monoclinic K$_{3}$Ag$_{3}$FeCl$_{8}$ (C2/m)
functional: ML-r2SCAN+U+rVV10 shifted to the HSE06 gap
birefringence at 589 nm: 0.03